At the ML-r2SCAN meta-GGA level, Au3GdPb2Sr2O8 (P4/mmm, #123) shows an electron DOS effective mass of 0.57 mₑ.
According to ML-HSE06 hybrid DFT, a (10-11)-oriented surface of manganese carbonate (R-3c, #167) (from the bulk band edges) has a conduction band minimum below the vacuum level of 1.48 eV.
According to ML-r2SCAN+rVV10, La4Si3TcGe2 (P4/nmm) has a Young's modulus of 103 GPa.
At the ML-r2SCAN meta-GGA level, Pd3NiV12Mn2Mg6 (F-43m, #216) shows an optical reflectivity R at 450 nm of 56.5 %.